These calculated values have been blurred a little, so none is exact

{"compound": "4H-carborundum", "space_group": "P6₃mc", "system": "P interstitial migration, q=-1", "method": "approximate r²SCAN", "migration barrier (within the (0 0 1) plane) [eV]": 1.24}
{"compound": "monoclinic hafnium(IV) oxide", "space_group": "P2₁/c", "system": "F-on-O substitution paired with a N-on-O substitution (FO–NO)", "method": "approximate HSE", "transition level above valence band (+5/+3) [eV]": 0.72}
{"compound": "alpha-aluminum(III) oxide", "system": "C-on-Al substitution paired with a Ti-on-Al substitution (CAl–TiAl)", "method": "approximate HSE", "remark": "C_Al–Ti_Al(0) has rearranged away from the named sites", "transition level above valence band (+2/0) [eV]": 3.91}
{"compound": "monoclinic zirconium(IV) oxide", "space_group": "P2₁/c", "system": "V_Zr-mediated Ge_Zr diffusion, q=-4", "method": "approximate HSE", "migration barrier (along [0 0 1]) [eV]": 2.73}